ML-DFT-r2SCAN gives rhombohedral Sr$_{3}$NiPtSe$_{6}$ (space group No. 167) an estimated minimum direct energy gap of 0.9 eV.